Estimates, from a fitted model

# ML-estimated enthalpy of formation [eV/at.]; ML-estimated Debye temperature [K]
NdSeI, -1.96 163
NbAl2, -0.40 526
CaHFO, -2.85 405
Hf5Pt3, -0.92 190
Cl2CoLi, -1.38 279
P7Pt6, -0.58 281
Ti2Co3, -0.35 409
Ga2Ni2O5, -1.81 561